All values below are estimates from a machine-learned model of what the named method would give, not calculations or measurements. Some random noise has been added.

Next is substitutional Sb at the Si(100) face beneath a layer of Pd5B2 (relaxed from COD 1525620) (remark: an idealized interface), where surrogate r2SCAN puts the dopant segregation energy at about -1.1 eV.
For a pair made of a substitutional P impurity at the Sb site and a Ti interstitial in GaSb-I, we find the surrogate HSE06 pairing energy (neutral pair from neutral constituents, positive = bound) to be 0.53 eV.
The surrogate HSE06 binding energy (energy cost of separating the pair) for neutral defects for the F_O-As_O complex in rock salt MgO is 4.6 eV.
In the surrogate r2SCAN description of a layer of Ti(0001) on a substrate of AlF3(10-10) with S impurities at 2.5e14 cm⁻² sandwiched between them (remark: not checked against measurements), the relaxed interfacial work of separation is about 0.97 J/m2.
The surrogate HSE06 result for the interstitial-to-cluster binding energy of interstitial N trapped by the vacancy-centred Be3V cluster in α-germanium (remark: all defects neutral) is 4.51 eV.
For YF3(001) covered first with 3.4 atoms/nm² of Cl and then with W(110) (remark: this method failed a lab check: a work of adhesion's change between two substrates), the relaxed interfacial work of separation expected from surrogate r2SCAN+rVV10 is 0.21 J/m2.
